Calculated results with some random noise added

approximate HSE predicts that the Ge–B complex (Ge_{Si}–B_{Si}) in alpha-quartz O2Si in P3221 has a transition level above valence band (+1/0) of -0.11 eV. approximate HSE gives the Li–Al complex (Li_{i}–Al_{Hf}) in baddeleyite-type HfO2 a transition level above valence band (+1/0) of 0.63 eV.